Formula & Space group & Case & Theory & Remark & Ionization potential [eV] \\
\hline
As$_{2}$S$_{3}$ & No. 62 & (101) face, from the bulk band edges & ML-hybrid DFT (HSE06) & - & 6.19 \\
K$_{4}$Rb$_{2}$Mg$_{3}$Cl$_{12}$ & No. 156 & (10$\bar{1}$0) face, from the bulk band edges & ML-hybrid DFT (HSE06) & - & 6.96 \\
K2TeS4 & C2/m & (101) surface, from the bulk band edges & ML-r²SCAN+rVV10 & - & 4.51 \\
ordered Ba$_{0.25}$Sr$_{0.75}$S & No. 123 & (112) face, from the bulk band edges & ML-r²SCAN+rVV10 & - & 4.72 \\
RbAgO & No. 139 & (110) face, from the bulk band edges & ML-hybrid DFT (HSE06) & - & 4.09 \\
SmYO$_{3}$ & No. 2 & (010) face, from the bulk band edges & ML-DFT (r2SCAN) & 4f levels left out & 4.82 \\
triple perovskite Sr$_{3}$NiTa$_{2}$O$_{9}$ & - & (01$\bar{1}$2) face, from the bulk band edges & ML-r²SCAN+U & - & 5.74 \\
GeTcO$_{4}$ & No. 109 & (110) face, from the bulk band edges & ML-DFT (r2SCAN) & - & 6.91 \\
AlTa3N6 & P21/c & (100) surface, from the bulk band edges & ML-hybrid DFT (HSE06) & - & 6.32 \\
Bi$_{2}$SiWO$_{6}$ & No. 15 & (310) face, from the bulk band edges & ML-r²SCAN+U & - & 4.67 \\
GaTmO$_{3}$ & No. 62 & (100) face, from the bulk band edges & ML-DFT (r2SCAN) & 4f levels left out & 7.10 \\
Pa$_{2}$B$_{3}$AsO$_{12}$ & No. 88 & (110) face, from the bulk band edges & ML-DFT (r2SCAN) & - & 8.16 \\
La$_{2}$TiTe$_{5}$ & No. 62 & (101) face, from the bulk band edges & ML-hybrid DFT (HSE06) & - & 4.69 \\
RbPrTe4 & P4/nbm & (100) surface, from the bulk band edges & ML-r²SCAN+rVV10 & 4f levels left out & 4.20 \\
Sr$_{2}$Mn$_{2}$O$_{5}$ & No. 55 & (010) face, from the bulk band edges & ML-hybrid DFT (HSE06) & - & 5.46 \\
Ga$_{2}$Sn$_{2}$O$_{7}$ & No. 14 & (010) face, from the bulk band edges & ML-hybrid DFT (HSE06) & - & 8.63 \\
Ca$_{2}$FeO$_{3}$Br & No. 129 & (111) face, from the bulk band edges & ML-hybrid DFT (HSE06) & - & 5.90 \\
YCuO$_{3}$ & No. 62 & (100) face, from the bulk band edges & ML-DFT (r2SCAN) & - & 6.21 \\
BaBi$_{2}$O$_{6}$ & No. 70 & (010) face, from the bulk band edges & ML-hybrid DFT (HSE06) & - & 7.74 \\
As$_{2}$Te$_{3}$ & No. 15 & (301) face, from the bulk band edges & ML-DFT (r2SCAN) & - & 4.92 \\
SnGe$_{2}$I$_{6}$ & No. 148 & (01$\bar{1}$5) face, from the bulk band edges & ML-r²SCAN+rVV10 & - & 5.80 \\
MgAl2TiO6 & P21/c & (10-1) surface, from the bulk band edges & ML-DFT (r2SCAN) & - & 7.56 \\
V3(AsO4)4(O2)2 & P-1 & (1-11) surface, from the bulk band edges & ML-hybrid DFT (HSE06) & - & 9.10 \\
Dy2TeS2 & Pnma & (210) surface, from the bulk band edges & ML-r²SCAN+rVV10 & 4f levels left out & 5.10 \\